Crystal & Space group & System & Functional & Remark & Result \\
\hline
CaGa$_7$InNaPbSe$_{14}$ & #6 & - & ML-r2SCAN and r2SCAN+rVV10 & - & static relative permittivity 15 \\
interface of GeSn (Sn content 12.5%) with SiGe (Ge content 25%), (001) orientation, at the in-plane lattice constant of Si$_{0.75}$Ge$_{0.25}$ & - & - & ML-HSE06 + SOC & this method failed a lab check & E$_v$(Ge$_{0.875}$Sn$_{0.125}$) - E$_v$(Si$_{0.75}$Ge$_{0.25}$) 1.0 eV \\
interface of SrHf$_{0.75}$Ge$_{0.25}$O$_3$ with SrSnO$_3$, (001) orientation, at the in-plane lattice constant of Ba$_{0.5}$Ca$_{0.5}$HfO$_3$ & - & - & an ML model of a dielectric-dependent hybrid + SOC & this method failed a lab check & E$_v$(SrHf$_{0.75}$Ge$_{0.25}$O$_3$) - E$_v$(SrSnO$_3$) 0.2 eV \\
Pb(001) on LaInO3(010) (orthorhombic perovskite structure) & - & - & ML-r2SCAN+rVV10 & this method failed a lab check & ideal work of separation 1.6 J/m2 \\
KHgF$_3$ (potassium mercury fluoride) & #161 & - & ML-DFT-HSE06 & - & estimated E$_{gap}$ 2.9 eV \\
FeO$_6$Si$_2$Sr & #2 & - & ML-DFT-r2SCAN & - & estimated E$_{gap}$ 1.3 eV \\
AgAsO$_7$P$_2$ & #14 & - & ML-r2SCAN+U & - & m$_h$* 10 m_e \\
amorphous Na50Li37Ta13 & - & - & ML-DFT-r2SCAN & a learned potential made the glass; the modulus is about 15% above a fully relaxed glass's & E-modulus 22 GPa \\
Cs2Rb3ZnRh4F18 & Fm-3m & - & ML-DFT-r2SCAN & - & ω$_p$ 0.5 eV \\
Bi$_2$Mg$_{10}$Te$_7$ (bismuth magnesium telluride) & #44 & - & ML-HSEsol & without LO-TO splitting & highest phonon wavenumber at q = 0 (without LO–TO splitting) 309 cm⁻¹ \\
C5H11BrN2OS & P-1 & - & ML-DFT-HSE06 & - & estimated E$_{gap}$ 4.7 eV \\
Y$_2$Bi$_2$O (yttrium bismuth oxide) & #12 & - & ML-DFT-r2SCAN & - & G 26 GPa \\
intermetallic SrZnAu & #187 & - & ML-DFT-r2SCAN & - & bulk modulus B 50 GPa \\
C$_2$Cl$_8$Sr$_2$Te & #164 & - & ML-r2SCAN+rVV10 & - & formation energy per atom -1.4 eV/atom \\
(10$\bar{1}$0)-oriented intermetallic ZrCo$_4$Mg surface & #187 & - & ML-RPBE & - & RPBE adsorption energy of N -1.8 eV \\
intermetallic MgZr$_2$Ta & #65 & - & ML-DFT-r2SCAN & - & estimated E$_{gap}$ 0.0 eV \\
Rb4Y3CdBrO2 & Pmm2 & - & ML-r2SCAN+rVV10 & - & ω$_p$ 1.9 eV \\
Ag on an AlGaN$_2$(000$\bar{1}$) substrate & - & - & ML-r2SCAN with HSE06 band edges & this method failed a lab check & n-type SBH 3.3 eV \\
Cu$_3$VS$_4$ (copper vanadium sulfide) & #215 & H interstitial defect & ML-DFT-HSE06 & further charges may be stable & transition level ε(+/0) measured from the VBM 0.5 eV \\
Pmmn Cu$_3$Sn(001) on Pnma Co$_2$Si(001) & - & - & ML-r2SCAN+rVV10 & this method failed a lab check & ideal work of separation 2.8 J/m2 \\
amorphous Ge–Si–Sb–Se–S (26 at.% Ge, 20 at.% Si, 17 at.% Sb, 33 at.% Se and 4 at.% S) & - & - & ML-r2SCAN+D3 & a learned potential made the glass & energy of formation (E$_{form}$) -0.1 eV/atom \\
(0001)-oriented intermetallic RuIr$_2$Mg$_9$ surface & #194 & - & ML-DFT-r2SCAN & - & r2SCAN-calculated nitrogen adsorption energy ΔE_N -0.2 eV \\
Nb$_2$C(01$\bar{1}$1) covered by Ag(001) & - & - & ML-r2SCAN+rVV10 & this method failed a lab check & ideal work of separation 2.5 J/m2 \\
As$_9$O$_{48}$P$_3$Sn$_8$Sr$_2$ & #3 & - & ML-DFT-r2SCAN & without LO-TO splitting & highest phonon wavenumber at q = 0 (without LO–TO splitting) 1097 cm⁻¹ \\